Surrogate-model predictions

According to surrogate HSE06, the complex formed by a vanadium interstitial defect and a Mn substitutional on Hf in monoclinic HfO₂ has an E_bind (Mn_{Hf}′′ + vanadiumᵢ•• ⇌ (Mn_{Hf}-vanadiumᵢ)×, > 0 is attractive) of 2.17 eV.

At the ML-HSE06 level, the complex formed by a Te substitutional on C and a B substitutional on Si in β-SiC shows an E_bind (B_{Si}′ + Te_{C}•• ⇌ (B_{Si}-Te_{C})•, > 0 is attractive) of 2.35 eV.

According to ML-predicted HSE06, the complex formed by a Te substitutional on O and a C substitutional on Al in α-Al₂O₃ (R3̄c) has an E_bind (E_F = E_v + E_g/2, > 0 is attractive) of 2.43 eV.

According to ML-HSE06, the complex formed by a Zn substitutional on W and a Li substitutional on W in 2H-WSe₂ has an E_bind (Li_{W}• + Zn_{W}× ⇌ (Li_{W}-Zn_{W})•, > 0 is attractive) of 1.45 eV.